| Crystal | Space group | Method | Hole effective mass mp* [mₑ] |
|---|---|---|---|
| MgSc2Cd7Te19 | P-4m2 | ML-HSE06 + SOC | 0.69 |